Within ML-r2SCAN+rVV10 with HSE06 band edges, Os(0001) on CdF2(110) (fluorite structure) is found to have a barrier height ΦBn of 0.82 eV.

Within ML-r2SCAN+rVV10 with HSE06 band edges, the HfO2(210) (polar orthorhombic hafnia type)–CuAu(101) interface is found to have a barrier height ΦBn of 2.97 eV.

Within ML-r2SCAN+rVV10 with HSE06 band edges, the rhombohedral perovskite-structured LaAlO3(10−10)–Li(110) interface is found to have a barrier height ΦBn of 0.77 eV.

Within ML-r2SCAN+rVV10 with HSE06 band edges, the orthorhombic perovskite-structured NaTaO3(120)–Cd(0001) interface is found to have a barrier height ΦBn of -0.10 eV.

Within ML-r2SCAN+rVV10 with HSE06 band edges, the olivine-structured BeAl2O4(100)–Ag(001) interface is found to have a barrier height ΦBn of 5.27 eV.

the rock salt-structured NaCl(110)–Pt(001) interface was studied in ML-r2SCAN+rVV10 with HSE06 band edges, where its barrier height ΦBn equals 3.14 eV.

Within ML-r2SCAN+rVV10 with HSE06 band edges, the β-YF3-structured YF3(001)–Cu(111) interface is found to have a barrier height ΦBn of 4.50 eV.

the monazite-structured LaPO4(001)–Bi(0001) interface was studied in ML-r2SCAN+rVV10 with HSE06 band edges, where its barrier height ΦBn equals 3.25 eV.

Within ML-r2SCAN+rVV10 with HSE06 band edges, the B-type pentoxide-structured Ta2O5(111)–Ni(111) interface is found to have a barrier height ΦBn of 1.19 eV.

the rhombohedral trifluoride-structured AlF3(01−12)–AgMg(110) interface was studied in ML-r2SCAN+rVV10 with HSE06 band edges, where its barrier height ΦBn equals 2.01 eV.

Within ML-r2SCAN+rVV10 with HSE06 band edges, Al(001) on Y2Si2O7(110) (thortveitite structure) is found to have a barrier height ΦBn of 1.82 eV.

Within ML-r2SCAN+rVV10 with HSE06 band edges, the calcite-structured CaCO3(10−14)–Ce(001) interface is found to have a barrier height ΦBn of 2.03 eV.

the SiO2(001) (α-cristobalite type)–Pb(111) interface was studied in ML-r2SCAN+rVV10 with HSE06 band edges, where its barrier height ΦBn equals 3.27 eV.

the rutile-structured SnO2(101)–Zn(0001) interface was studied in ML-r2SCAN+rVV10 with HSE06 band edges, where its barrier height ΦBn equals -0.25 eV.

Within ML-r2SCAN+rVV10 with HSE06 band edges, the scheelite-structured HfGeO4(001)–Pd(111) interface is found to have a barrier height ΦBn of 2.34 eV.

Within ML-r2SCAN+rVV10 with HSE06 band edges, the wurtzite-structured AlN(11−20)–Ag(111) interface is found to have a barrier height ΦBn of 3.01 eV.

Within ML-r2SCAN+rVV10 with HSE06 band edges, the scheelite-structured HfGeO4(001)–TiAl(101) interface is found to have a barrier height ΦBn of 1.68 eV.

the Ca-terminated orthorhombic perovskite-structured CaZrO3(010)–TiN(001) interface was studied in ML-r2SCAN+rVV10 with HSE06 band edges, where its barrier height ΦBn equals 0.92 eV.

Within ML-r2SCAN+rVV10 with HSE06 band edges, the rock salt-structured KBr(001)–Cu(001) interface is found to have a barrier height ΦBn of 2.13 eV.

the bixbyite-structured Sc2O3(110)–TiN(001) interface was studied in ML-r2SCAN+rVV10 with HSE06 band edges, where its barrier height ΦBn equals 1.50 eV.

W(110) on MgF2(110) (rutile structure) was studied in ML-r2SCAN+rVV10 with HSE06 band edges, where its barrier height ΦBn equals 2.86 eV.

Within ML-r2SCAN+rVV10 with HSE06 band edges, the M′-fergusonite-structured YTaO4(010)–Ag(001) interface is found to have a barrier height ΦBn of 1.03 eV.

the berlinite-structured GaPO4(01−12)–Na(110) interface was studied in ML-r2SCAN+rVV10 with HSE06 band edges, where its barrier height ΦBn equals 1.69 eV.

Within ML-r2SCAN+rVV10 with HSE06 band edges, Fe(110) on Li3PO4(110) (lithiophosphate structure) is found to have a barrier height ΦBn of 4.20 eV.